Surrogate-model predictions for real and hypothetical materials (not simulated directly):

ML-r²SCAN predicts that Ca₂Ir₂O₂B (C2/m) has a Debye sound velocity v_D of 2.93 km s⁻¹. ML-r²SCAN gives La₂₁MnIn₂₁Si₇Pt₁₇ (P3m1) a Debye sound velocity v_D of 2.19 km s⁻¹. ML-r²SCAN gives MgAuSn₂ (Cmcm) a Debye sound velocity v_D of 1.37 km s⁻¹. ML-r²SCAN gives Ca₂Cu₄GeSb₃ (P4̄m2) a Debye sound velocity v_D of 2.21 km s⁻¹.